Estimated by a model fitted to DFT

Crystal & Theory & Remark & Work of separation [J/m²] \\
\hline
film of body-centered cubic Li(110) on cubic Si(110) & estimated r2SCAN+rVV10 & this method failed a lab check: work of separation & 2.48 \\
film of tetragonal ThOS(001) on cubic RuS2(100) & estimated r2SCAN+rVV10 & - & 1.66 \\
film of face-centered cubic Rh(110) on cubic SrTiO3(100) & estimated r2SCAN+rVV10 & this method failed a lab check: work of separation & 1.95 \\
Ibam Ba2ZnBi2(010) on Fm-3m Rb2PtCl6(100) & estimated r2SCAN+rVV10 & - & 0.36 \\
film of fcc Cu(100) on inverse perovskite Ti3AlN(100) & estimated r2SCAN+rVV10 & - & 3.06 \\
film of orthorhombic RuB2(001) on cubic CuI(100) & estimated r2SCAN+rVV10 & this method failed a lab check: work of separation & 1.7 \\
film of cubic TiIr3(100) on hexagonal Zr(0001) & estimated r2SCAN+rVV10 & - & 6.31 \\
film of B3 BeTe(110) on cubic PbF2(110) & estimated r2SCAN+rVV10 & - & 1.2 \\
Pm-3m YZn(110) on P4/mbm V3B2(100) & estimated r2SCAN+rVV10 & - & 3.37 \\
Pnma CaSnO3(100) on R3m RbIO3(11-20) & estimated r2SCAN+rVV10 & - & 0.93 \\
film of hexagonal Dy(0001) on trigonal CaZn2As2(10-11) & estimated r2SCAN+rVV10 & this method failed a lab check: work of separation & 1.68 \\
P63/mcm Zr5Si3(0001) on P63mc CdS(10-10) & estimated r2SCAN+rVV10 & this method failed a lab check: work of separation & 2.51 \\
film of WC-type ZrTe(10-10) on hexagonal LaZn5(0001) & estimated r2SCAN+rVV10 & - & 1 \\
Pmmn Cu3Al(001) on Fd-3m LuRh2(100) & estimated r2SCAN+rVV10 & - & 3.34 \\
film of cubic YB6(111) on tetragonal NbP(101) & estimated r2SCAN+rVV10 & - & 2.05 \\
film of orthorhombic MoP2(111) on hexagonal Pt2Ge(10-11) & estimated r2SCAN+rVV10 & - & 2.8 \\
film of orthorhombic ZrSi(010) on orthorhombic Mo2C(010) & estimated r2SCAN+rVV10 & - & 3.72 \\
film of body-centered cubic Nb(110) on monoclinic LuTaO4(010) & estimated r2SCAN+rVV10 & this method failed a lab check: work of separation & 1.55 \\
C2/m NbAs2(10-1) on P63/mmc Hf3Al3C5(0001) & estimated r2SCAN+rVV10 & - & 2.46 \\
P6/mmm YB2(10-11) on Pm-3m HfIr3(110) & estimated r2SCAN+rVV10 & - & 4.37 \\
P63/mmc Re(0001) on P-3m1 BaMg2P2(0001) & estimated r2SCAN+rVV10 & this method failed a lab check: work of separation & 2.26 \\
Fm-3m Li2S(110) on Pnnm InS(100) & estimated r2SCAN+rVV10 & - & 0.78 \\
film of orthorhombic ScGe(111) on cubic La(100) & estimated r2SCAN+rVV10 & - & 1.88 \\
film of monoclinic Ir4Si5(001) on face-centered cubic Pt(111) & estimated r2SCAN+rVV10 & - & 4.32 \\
film of tetragonal Ba2ZnN2(001) on orthorhombic SiS2(010) & estimated r2SCAN+rVV10 & - & 0.38 \\
film of cubic ZrRu(100) on orthorhombic PdSi(101) & estimated r2SCAN+rVV10 & - & 4.02 \\
P42/mnm RuO2(101) on R-3m Bi2Te3(0001) & estimated r2SCAN+rVV10 & this method failed a lab check: work of separation & 0.36 \\
P21/c Co2Al9(101) on I-42d MgGeAs2(100) & estimated r2SCAN+rVV10 & this method failed a lab check: work of separation & 2.08 \\
film of orthorhombic KAs(001) on cubic CdTe(110) & estimated r2SCAN+rVV10 & - & 0.47 \\
film of orthorhombic TiGe2(111) on hexagonal Zr5Al3C(10-11) & estimated r2SCAN+rVV10 & - & 3.4 \\
film of B3 AlSb(110) on trigonal B2O3(01-11) & estimated r2SCAN+rVV10 & - & 0.21 \\
film of hexagonal ZrB2(10-11) on rhombohedral RbDyS2(10-14) & estimated r2SCAN+rVV10 & this method failed a lab check: work of separation & 1.36 \\